compound; space group; functional; surface energy [J/m2]
Sc7Cu10(110); No. 64; ML-r²SCAN; 1.52
ordered NaMg0.5Zn0.5F3(010); No. 14; ML-r2SCAN+U; 0.74